Estimated by a model fitted to DFT

surrogate HSE run on α-aluminum oxide [No. 167], (F_i–La_Al) defect complex finished: binding energy (positive if they attract) (between neutral defects) = 0.81 eV
estimated HSE run on wurtzite beryllia [No. 186], (Co_i–Se_O) defect complex finished: binding energy (positive if they attract) (between neutral defects) = 0.87 eV
estimated HSE run on tetragonal STO [No. 140], interstitial vanadium adjacent to a magnesium atom occupying a titanium lattice site (remark: shallow levels aren't counted) finished: transition level above valence band (+1/0) = 2.06 eV
ML-predicted HSE run on wurtzite ZnO [P63mc], interstitial H next to interstitial N (remark: shallow levels aren't counted) finished: transition level above valence band (+2/+1) = 0.34 eV
ML-r²SCAN run on copper(I) oxide [No. 224], iron hopping between interstitial positions, cuprite, neutral finished: migration barrier = 0.53 eV
estimated HSE run on hexagonal boron nitride, (Cr_i–S_N) defect complex (remark: shallow levels aren't counted) finished: transition level below conduction band (+2/+1) = 3.37 eV
ML-predicted HSE run on zinc-blende aluminum arsenide, (Mg_Al–Ga_As) defect complex finished: binding energy (positive if they attract) (Ga_As(+1) + Mg_Al(-1) + h⁺ → Ga_As–Mg_Al(+1)) = 0.77 eV
estimated HSE run on monoclinic HfO2 [P21/c], F on O's site next to La on Hf's site (remark: shallow levels aren't counted) finished: transition level above valence band (+2/+1) = 0.2 eV
ML-predicted HSE run on ordered Hf0.5Zr0.5O2 [No. 7], (N_i–Sc_Zr) defect complex, ordered alloy (remark: shallow levels aren't counted) finished: transition level below conduction band (+1/0) = 3.37 eV
estimated HSE run on cubic scandia [No. 206], (V_O–C_O) defect complex (remark: shallow levels aren't counted) finished: transition level above valence band (+1/0) = 3.03 eV
surrogate HSE run on zinc-blende gallium(III) arsenide [No. 216], (Zr_Ga–W_Ga) defect complex finished: binding energy (positive if they attract) (between neutral defects) = 0.51 eV
ML-estimated HSE run on 2H-WS2 [P63/mmc], Sn on W's site next to Ti on W's site finished: binding energy (positive if they attract) (between neutral defects) = 0.05 eV
ML-estimated HSE run on zinc telluride [No. 216], sulfur–vacancy pair moving on the tellurium sublattice, zinc-blende, +1 charge state finished: migration barrier = 1.78 eV
ML-HSE run on C-type yttria, (Zr_Y–Sn_Y) defect complex (remark: shallow levels aren't counted) finished: transition level above valence band (+2/0) = 3.7 eV
ML-estimated HSE run on bixbyite indium(III) oxide [No. 206], (S_O–Ag_In) defect complex finished: binding energy (positive if they attract) (Ag_In(-2) + S_O(0) → Ag_In–S_O(-2)) = 0.74 eV
ML-HSE run on SnO2 [P42/mnm], Co migration by the interstitial mechanism, rutile, charge 0 finished: migration barrier = 0.31 eV
ML-estimated HSE run on IGZO [No. 10], (Be_In–B_In) defect complex, ordered alloy (remark: shallow levels aren't counted) finished: transition level above valence band (+2/+1) = 0.26 eV
estimated HSE run on monoclinic zirconium dioxide [No. 14], (F_i–V_O) defect complex finished: binding energy (positive if they attract) (Fermi level at the conduction band's bottom) = 0.51 eV
estimated HSE run on cubic indium(III) phosphide [No. 216], (K_i–Ga_P) defect complex finished: binding energy (positive if they attract) (Ga_P(-1) + K_i(+1) → Ga_P–K_i(0)) = 0.51 eV
estimated HSE run on 4H-silicon carbide [No. 186], (P_C–Al_C) defect complex finished: binding energy (positive if they attract) (Fermi level at mid-gap) = 0.33 eV
ML-predicted HSE run on α-quartz silicon dioxide, (Te_O–Hf_Si) defect complex finished: binding energy (positive if they attract) (Hf_Si(0) + Te_O(+2) → Hf_Si–Te_O(+2)) = 1.84 eV
ML-estimated HSE run on ZrSiO4 [I41/amd], Ga on O's site next to Sn on Si's site (remark: shallow levels aren't counted) finished: transition level above valence band (+3/+1) = 2.76 eV
ML-HSE run on carbon [No. 227], interstitial vanadium adjacent to a single vacancy (remark: shallow levels aren't counted) finished: transition level above valence band (0/-1) = 3.42 eV
ML-predicted HSE run on diamond cubic silicon, (Lu_Si–In_Si) defect complex finished: binding energy (positive if they attract) (In_Si(-1) + Lu_Si(0) → In_Si–Lu_Si(-1)) = 0.48 eV
ML-predicted HSE run on wurtzite AlN [P63mc], Re on Al's site next to interstitial H finished: binding energy (positive if they attract) (Re_Al(+2) + H_i(+1) → Re_Al–H_i(+3)) = -1.05 eV
surrogate r²SCAN run on yttrium oxyfluoride [No. 166], titanium hopping between interstitial positions, rhombohedral, +2 charge state finished: migration barrier = 1.93 eV
ML-estimated HSE run on beta-Ga2O3 [C2/m], interstitial Ga next to interstitial Ga (remark: shallow levels aren't counted) finished: transition level above valence band (+6/+4) = 2.83 eV
surrogate HSE run on β-Si3N4 [P63/m], Re on Si's site next to a vacancy of N finished: binding energy (positive if they attract) (between neutral defects) = 3.09 eV
estimated r²SCAN run on gallium(III) phosphide [No. 216], rhenium hopping between interstitial positions, zinc-blende, +3 charge state finished: migration barrier = 1.6 eV
ML-predicted HSE run on molybdenite (molybdenum disulphide) [No. 194], (Co_i–V_Mo) defect complex finished: binding energy (positive if they attract) (v_Mo(-1) + Co_i(+1) → v_Mo–Co_i(0)) = 1.2 eV
ML-HSE run on cadmium telluride [No. 216], beryllium hopping between interstitial positions, zinc-blende, +2 charge state finished: migration barrier = 0.65 eV
ML-r²SCAN run on InGaAs2 [P-4m2], Mo migration by the interstitial mechanism, ordered zinc-blende, charge 0 finished: migration barrier = 0.63 eV